Within ML-r²SCAN, a dilute Au solute in Al is found to have a heat of solution from its element of -0.47 eV.
Within ML-r2SCAN+rVV10, glassy Ge31Se55Te14 (remark: a learned potential made the glass) is found to have a Young's modulus of 16.4 GPa.
Within ML-r²SCAN, a (112)-oriented FeNi6Al surface (I4mm) is found to have a work function of 4.85 eV.
Within ML-r2SCAN+rVV10, CaSn2S3 (Immm) is found to have an estimated band gap of 0.69 eV.
Ba2Pd6ZnSn (C2/m) was studied in ML-r²SCAN, where its plasma frequency equals 2.85 eV.
a (011)-oriented CsDy6Np3O19 surface (P1) was studied in ML-r²SCAN, where its surface energy equals 0.75 J/m².
tetragonal CuAlS2(110) on top of tetragonal SnO2(100), lattice match 2 was studied in ML-r2SCAN+rVV10 with HSE06 band edges, where its valence offset (film less substrate) equals 2.59 eV.
Ca2GaSrN (P2_1/m) was studied in ML-r²SCAN, where its bulk modulus equals 36.4 GPa.
Within an ML model of a learned potential, glassy S0.75As0.25 is found to have a density of 2.58 g/cm³.
Within ML-r2SCAN+rVV10, CsDySb2Se5 (Pnma) (remark: 4f levels left out) is found to have an estimated band gap of 1.32 eV.
MAX-phase Ti2AlN(10-10) on an orthorhombic Ta3N5(001) substrate was studied in ML-r2SCAN+rVV10 (remark: this method failed a lab check), where its work of separation equals 2.20 J/m².
Within ML-r2SCAN+rVV10 with HSE06 band edges, trirutile ZnSb2O6(100) contacted by bcc Mo(100) (remark: this method failed a lab check) is found to have an electron barrier of -0.50 eV.
glassy ZrOxNy (N/(N+O) = 0.05) was studied in ML-r2SCAN+rVV10 (remark: a learned potential made the glass), where its density equals 5.52 g/cm³.
glassy Ge12P11Se16Te61 was studied in ML-r2SCAN+rVV10 (remark: a learned potential made the glass), where its formation energy equals 0.06 eV/atom.
a solid solution of titanium in platinum at a temperature of 400 K was studied in ML-r²SCAN, where its free energy of segregation to grain boundaries equals -0.02 eV.
Within ML-r²SCAN, Ti4RhN2Se (P-4m2) is found to have an energy of formation of -1.39 eV per atom.
Within ML-r²SCAN, ordered CoSb1.5As0.5 (P6_3/mmc) is found to have an estimated band gap of 0.00 eV.
KLa2NbO6 (R-3m) (T/K = 300) was studied in ML-r²SCAN, where its isotopically pure lattice thermal conductivity equals 2.87 W/(m K).
PbSrVO4(OH) (Pnma) was studied in ML-HSE06, where its estimated band gap equals 4.34 eV.
Within ML-HSE06, (CO2)2(SO3) (P2_1) is found to have an estimated band gap of 6.36 eV.
Within ML-HSE06+SOC, the AlGaAs (Al fraction 0.6875)–GaAs heterointerface, (001) orientation, at the in-plane lattice constant of InP (remark: this method failed a lab check) is found to have an electron barrier from the first layer into the second of -0.48 eV.
orthorhombic Ca3AsN(100) on top of trigonal CaZn2As2(0001) was studied in ML-r2SCAN+rVV10 with HSE06 band edges, where its valence offset (film less substrate) equals -0.07 eV.
Within ML-r²SCAN, Ti and Zn on each other's sites in ZnTiO3 (R-3) (charge: 0) is found to have an energy to exchange two nearby atoms of 0.97 eV.
amorphous Al53Si25Sr22 oxide was studied in ML-r²SCAN (remark: a learned potential made the glass), where its estimated gap with tail states equals 4.21 eV.
Within ML-r²SCAN, substitutional Re on the N site in BN (P6_3/mmc) (remark: further charges may be stable) is found to have a transition level above valence band (0/-1) of 3.62 eV.
Within ML-HSE06, a (010)-oriented ordered Ga0.25Al0.75As surface (Pmn2_1) (from the bulk band edges) is found to have an ionization potential of 5.61 eV.
La2SeS2 (P-3m1) was studied in ML-HSE06, where its estimated band gap equals 2.90 eV.
zinc-blende ZnTe(110) on a tetragonal Ba2ZnN2(001) substrate was studied in ML-r2SCAN+rVV10 (remark: this method failed a lab check), where its work of separation equals 0.41 J/m².
Within ML-r²SCAN, ordered AcMg0.4Zn0.6Ni (P4/mmm) is found to have an energy of formation of -0.23 eV per atom.
LiBiHfS4 (Imma) was studied in ML-r²SCAN, where its hole mass equals 0.63 m_e.
Within ML-r²SCAN, Sc and Zr on each other's sites in ScZr4O8 (R-3m) (charge: 0) is found to have an energy to exchange two nearby atoms of -0.52 eV.
C49 ZrSi2(010) on a trirutile ZnSb2O6(100) substrate was studied in ML-r2SCAN+rVV10 (remark: this method failed a lab check), where its work of separation equals 3.54 J/m².